Values estimated by a neural network for materials that may not exist (not calculations):

At the ML-r2SCAN+rVV10 level, As8Er10OS (space group P4mm) shows a formation energy of -1.98 eV/atom.

According to ML-r2SCAN with HSE06 band edges, the HfPd3/gallium nitride (10-10) contact (remark: this method failed a lab check) has an electron barrier of 0.94 eV.

At the ML-r²SCAN level, OSc4Se5 (space group C2/m) shows a predicted band gap of 0.21 eV.

At the ML-r²SCAN level, Fe3Mn2Ta4 (space group P-3m1) shows a predicted band gap of 0.00 eV.

At the ML-r2SCAN+rVV10 with HSE06 band edges level, cubic potassium bromide (100)/trigonal hafnium disulfide (0001) shows a valence offset (film less substrate) of 0.20 eV.

According to ML-r2SCAN+rVV10, CaPuBr6 (space group R-3) has an electron effective mass of 17.0 m_e.

According to ML-r2SCAN+rVV10 with HSE06 band edges, zircon-type zirconium silicate (100)/hexagonal potassium arsenide (0001) has a valence offset (film less substrate) of -5.09 eV.

At the ML-r²SCAN level, B2CrNb3SiW (space group Fmm2) shows a bulk modulus of 248 GPa.

According to ML-r²SCAN, FeCoB metallic glass (atomic ratio Fe:Co:B = 74:17:9) (remark: a learned potential made the glass) has a formation energy of 0.07 eV/atom.

According to ML-r2SCAN+rVV10, NaCl-type indium monotelluride (100) on an orthorhombic Y3GaO6(110) substrate (remark: this method failed a lab check) has a work of separation of 0.63 J/m².

At the ML-r2SCAN+U and HSE06 level, CrF9Ga2 (space group P-3m1) shows an electronic permittivity of 2.20.

According to ML-r²SCAN, Cd2O5Sc2 (space group R3m) has a static dielectric constant of 15.7.

At the ML-r2SCAN with HSE06 band edges level, the PtSb/indium phosphide (100) contact (remark: this method failed a lab check) shows an electron barrier of 0.45 eV.

At the ML-r²SCAN level, AsMg4Rh4Si3 (space group P-43m) shows a formation energy of -0.63 eV/atom.

At the ML-r2SCAN+U+rVV10 level, Cl2N4Sr4W (space group P2_1/m) shows a hole mass of 4.5 m_e.

According to ML-r²SCAN, amorphous Y50Si39Al11 oxide (remark: a learned potential made the glass) has a formation energy of -3.40 eV/atom.

At the ML model of the study of adsorption in HSE06+D4 (starting from r2SCAN's structures) level, the (10-10) surface of NiRhAl (space group P-3m1) shows an adsorption energy of C by HSE06+D4 of 2.17 eV.

At the ML-r2SCAN+rVV10 level, amorphous Bi52Ti34Hf14 oxide (remark: a learned potential made the glass) shows a Young's modulus of 75 GPa.

According to ML-r²SCAN, Ge9Ta (space group Cmmm) has a resistivity at 300 K of 42.6 μΩ cm.

At the ML-r2SCAN+rVV10 level, a-SiPH (atomic ratio Si:P:H = 25:68:7, 2.037 g/cc) (remark: a learned potential made the glass) shows a formation energy of 0.10 eV/atom.

At the ML-r2SCAN+rVV10 with HSE06 band edges level, Pnma TiB(101) on C2/c Al2Ge2O7(11-1) (remark: this method failed a lab check) shows an electron barrier of 0.77 eV.

According to ML-r²SCAN, Bi2AsPS3O16 (space group P-1) has an electronic permittivity by r2SCAN of 3.35.

At the ML-r2SCAN+rVV10 level, CuAu(101)/scheelite-structured hafnium germanate (001) (remark: this method failed a lab check) shows a work of separation of 0.71 J/m².

At the ML-r2SCAN+rVV10 level, P2PdRh2SiTi3 (space group Amm2) shows a bulk modulus of 209 GPa.

At the ML-r²SCAN level, Ta3Co (space group Immm) shows a plasma frequency of 4.17 eV.

According to ML-r²SCAN, Na2UCu2PoSe4S2 (space group C2/m) (temperature: 300) has a mean lattice thermal conductivity with one isotope of each element at 300 K by the Boltzmann equation in r2SCAN of 1.10 W/(m K).

According to ML-r²SCAN, the (201) face of BeO2Zn (space group Pna2_1) has an ionization potential of 6.38 eV.

According to ML-HSE, GeAs4Se8 (space group F-43m) has a predicted band gap of 0.83 eV.

At the ML-r2SCAN+rVV10 with HSE06 band edges level, Si on P's site in GeP (space group C2/m) (in the growth that favours it most) (remark: further charges may be stable) shows a formation energy with Fermi level in mid gap of 0.97 eV.

At the ML-r²SCAN level, Co2CsGe12K2P12Rb3 (space group P1) shows an electronic permittivity of 9.8.

At the ML model of a dielectric-dependent hybrid with spin–orbit coupling level, La0.5Y0.5ScO3/K0.5Na0.5SbO3 on Ba0.5Pb0.5SnO3(001) (remark: this method failed a lab check) shows an electron barrier from the first layer into the second of -4.04 eV.

According to ML-r²SCAN, AlGeRhZn (space group F-43m) has a formation energy of -0.25 eV/atom.